Estimated by a model fitted to DFT

With ML-r2SCAN, we obtain for Mn_Si with a neighbouring V_Si [+2] in silicon a diffusion barrier of 1.7 eV.
Calculations on Ge on interstitial sites carrying total charge +4 in InP in F-43m (zinc-blende) with estimated r2SCAN yield a migration enthalpy of 1.92 eV.
Calculations on interstitial vanadium diffusion in rhombohedral AlLaO3 (net charge 0) with ML-DFT (r2SCAN) yield a migration barrier of 1.7 eV.
With ML-predicted r2SCAN, we obtain for Se_Te–V_Te pair carrying total charge +2 in zinc-blende CdTe a migration enthalpy of 1.19 eV.
Calculations on the interstitial Ta atom in the +1 charge state in Si3N4 (β-phase) with estimated HSE06 yield a migration barrier of 1 eV.
Calculations on Hf on interstitial sites with charge 0 in zinc-blende ZnS with ML-predicted r2SCAN yield a migration barrier of 1.27 eV.
Calculations on Pd_int [+1] in InGaAs2 in P-4m2 (ordered zinc-blende) with ML-predicted r2SCAN yield a migration barrier of 0.28 eV.
With ML-HSE06, we obtain for Ru migration by the interstitial mechanism in Cu2O in Pn-3m (cuprite, charge +2) a diffusion barrier of 1.13 eV.